compound  space group  functional  average electron effective mass [m0]
ordered Cs1.5K1.5ClO  Pm-3m  ML-r2SCAN+rVV10  0.43
ZnIn3SiSb2As3  P-1  ML-r²SCAN  0.057